Values estimated by a neural network for materials that may not exist (not first-principles results).

Calculations on tetragonal Cd4AlPTe4 in P-42_1m with ML-QSGW yield a predicted band gap of 2.24 eV.
With ML-DFT (r2SCAN), we obtain for a-SiO2/(La,Li)Ox/a-HfO2 (La:Li = 75:25 in the interlayer) (remark: a learned potential made the glass; this method failed a lab check; the HfO2 is largely crystalline) a threshold shift of -0.745 V.
Calculations on a-Si0.65La0.26Ti0.09O1.22N0.43 with an ML model of a learned potential yield a density of 3.82 g/cm³.
Calculations on a-SiO2/(Lu,In)Ox/a-HfO2 (Lu:In = 50:50 in the interlayer) with ML-DFT (r2SCAN) (remark: a learned potential made the glass; this method failed a lab check; the HfO2 is largely crystalline) yield a threshold shift of -0.173 V.
Calculations on NaSbO3/Ag0.5K0.5TaO3 on KTaO3(001) with an ML model of a dielectric-dependent hybrid + SOC (remark: this method failed a lab check) yield a hole barrier from the first layer into the second of -0.68 eV.
With ML-DFT (r2SCAN), we obtain for trigonal UPa2Si9Pd15 in P-31m a formation energy of -0.68 eV per atom.
With ML-DFT (r2SCAN), we obtain for a neutral N vacancy in rhombohedral MgMo2N4 in R-3m (under nitrogen-rich conditions) a formation energy of 0.69 eV.
Calculations on hexagonal Te2Cu6In in P6_3/mmc with ML-DFT (r2SCAN) yield a bulk modulus of 56 GPa.
With ML-DFT (r2SCAN), we obtain for orthorhombic Ac3Cu3Sn2O10 in Ima2 a hole mass of 2.09 m_e.
Calculations on monoclinic MgNp2Hg2P7O25 in Cc with ML-DFT (r2SCAN) yield an electron effective mass of 21.7 electron masses.
Calculations on the (001) surface plane of tetragonal Nb5Re2Os in I4/mmm with ML-DFT (r2SCAN) yield a surface energy of 3.17 J/m².
Calculations on the (110) surface of Zr5Te4 in I4/m with an ML model of the study of adsorption in HSE06+D4 (starting from r2SCAN's structures) yield an adsorption energy of H by HSE06+D4 of -0.68 eV.
Calculations on cubic La4Mg3Cu2 in Pm-3m with ML-DFT (r2SCAN) yield a shear modulus of 17.7 GPa.
With ML-HSE06 + SOC, we obtain for ZnTe0.0625Se0.9375/GaAs0.75P0.125Sb0.125 on InP(110) (remark: this method failed a lab check) an electron barrier from the first layer into the second of -0.28 eV.
With ML-hybrid DFT (HSE06), we obtain for rhombohedral Si2O3 in R-3c (remark: without LO-TO splitting) a highest zone-center phonon of 1064 cm⁻¹.
Calculations on the (110) surface of BaAuTl3 in I4mm with ML-DFT (r2SCAN) yield a surface energy of 0.48 J/m².
Calculations on amorphous As50Ta30Ti20 oxide with ML-DFT (r2SCAN) (remark: a learned potential made the glass) yield a formation energy of -2.41 eV/atom.
With ML-HSE06 + SOC, we obtain for GaP0.625As0.375/GaP on GaAs(001) (remark: this method failed a lab check) an electron barrier from the first layer into the second of -0.20 eV.
With ML-RPBE, we obtain for the (013) surface plane of orthorhombic ZrPd2 in Pnma an adsorption energy of H by RPBE of -0.43 eV.
With ML-r2SCAN+rVV10 with HSE06 band edges, we obtain for CoSi2 (110) (Fm-3m)/LiF (100) (Fm-3m) (remark: this method failed a lab check) an electron barrier of 5.58 eV.
Calculations on a-Al2O3-Na2O-SiO2 (molar ratio 49.6:18.5:31.9) with ML-r2SCAN with HSE06's shift (remark: a learned potential made the glass; this method failed a lab check) yield a predicted Tauc gap of 5.58 eV.
Calculations on amorphous Ga52Sn32La16 oxide with ML-r2SCAN+rVV10 (remark: a learned potential made the glass) yield a formation energy of -2.19 eV/atom.
With an ML model of a dielectric-dependent hybrid + SOC, we obtain for LaLuO3/La0.5Bi0.5In0.5Y0.5O3 on LaYO3(001) (remark: this method failed a lab check) an electron barrier from the first layer into the second of -2.21 eV.
With ML-DFT (LDA), we obtain for the (210) surface of HfGaSi in Pnma a work function of 4.43 eV.